Estimated by a model fitted to DFT

Formula, Symmetry, Case, Theory, Remark, Result
zircon-type hafnium silicate, -, Cl–vacancy defect pair (Cl_{O}–V_{Si}), ML-HSE06, shallow levels aren't counted, transition level above valence band (-1/-3) 2.99 eV
hexagonal lanthana, -, Se–Ti defect pair (Se_{O}–Ti_{La}), ML-estimated HSE06, shallow levels aren't counted, transition level above valence band (0/-1) 4.4 eV
cuprite (copper(I) oxide), -, Sc–K defect pair (Sc_{Cu}–K_{i}), ML-HSE06, shallow levels aren't counted, transition level above valence band (+2/+1) 0.97 eV
monoclinic hafnia, -, Fe–In defect pair (Fe_{Hf}–In_{Hf}), ML-estimated HSE06, shallow levels aren't counted, transition level above valence band (-1/-2) 1.43 eV
2H-molybdenum disulphide, P63/mmc, F–Na defect pair (F_{S}–Na_{Mo}), ML-HSE06, shallow levels aren't counted, transition level above valence band (-1/-2) 0.66 eV
β-Si3N4, P63/m, Sn on Si's site next to interstitial H, ML-estimated HSE06, shallow levels aren't counted, transition level above valence band (+1/-1) 2.87 eV
CuAu-I ordered InGaAs2, P-4m2, "Cl–Ni defect pair (Cl_{As}–Ni_{i}), an ordered alloy", ML-predicted HSE06, shallow levels aren't counted, transition level above valence band (+1/0) 0.49 eV
wurtzite AlN, P63mc, W on Al's site next to a vacancy of N, ML-estimated HSE06, shallow levels aren't counted, transition level above valence band (+2/+1) 2.72 eV
tungstenite (tungsten disulfide), P63/mmc, P–vacancy defect pair (P_{W}–V_{S}), ML-predicted HSE06, shallow levels aren't counted, transition level above valence band (0/-1) 0.38 eV
sinoite (disilicon dinitride oxide), -, Ge–Re defect pair (Ge_{Si}–Re_{Si}), ML-estimated HSE06, shallow levels aren't counted, transition level above valence band (0/-1) 4.59 eV
bixbyite indium(III) oxide, Ia-3, Mg–O defect pair (Mg_{In}–O_{In}), estimated HSE06, shallow levels aren't counted, transition level above valence band (+1/0) 1.22 eV
alpha-quartz silica, P3221, F–K defect pair (F_{O}–K_{i}), ML-HSE06, shallow levels aren't counted, transition level above valence band (0/-2) 7.47 eV
IGZO, P2/m, "Sc–W defect pair (Sc_{In}–W_{In}), an ordered alloy", surrogate HSE06, shallow levels aren't counted, transition level above valence band (+3/+2) 2.08 eV
monoclinic zirconium dioxide, -, Ca–O defect pair (Ca_{Zr}–O_{i}), ML-estimated HSE06, shallow levels aren't counted, transition level above valence band (+1/0) 0.84 eV
HZO, Pc, "Ta–W defect pair (Ta_{Hf}–W_{Hf}), an ordered alloy", ML-HSE06, shallow levels aren't counted, transition level above valence band (-3/-4) 5.36 eV
alpha-germanium, -, Si–N defect pair (Si_{Ge}–N_{i}), surrogate HSE06, shallow levels aren't counted, transition level above valence band (+1/0) 0.28 eV
carbon, Fd-3m, Al–Br defect pair (Al_{C}–Br_{C}), ML-estimated HSE06, shallow levels aren't counted, transition level above valence band (+1/0) 2.97 eV
wurtzite gallium nitride, -, Cd–Nb defect pair (Cd_{Ga}–Nb_{Ga}), ML-predicted HSE06, shallow levels aren't counted, transition level above valence band (+1/0) 2.54 eV
anatase titanium dioxide, -, F–Fe defect pair (F_{O}–Fe_{i}), ML-HSE06, shallow levels aren't counted, transition level above valence band (+4/+3) 1.49 eV
wurtzite zinc oxide, -, Mg–P defect pair (Mg_{Zn}–P_{O}), ML-predicted HSE06, shallow levels aren't counted, transition level above valence band (+1/0) 1.02 eV
cubic zinc selenide, -, Sc–vacancy defect pair (Sc_{Zn}–V_{Zn}), ML-estimated HSE06, shallow levels aren't counted, transition level above valence band (+1/0) 0.32 eV
alpha-aluminum oxide, -, Cd–P defect pair (Cd_{Al}–P_{O}), ML-predicted HSE06, shallow levels aren't counted, transition level above valence band (+5/+4) 0.12 eV
4H-silicon carbide, -, Cl–Ti defect pair (Cl_{C}–Ti_{Si}), ML-estimated HSE06, shallow levels aren't counted, transition level above valence band (0/-1) 2.73 eV
boron nitride, F-43m, Hf–Si defect pair (Hf_{B}–Si_{B}), ML-predicted HSE06, shallow levels aren't counted, transition level above valence band (+2/+1) 3.98 eV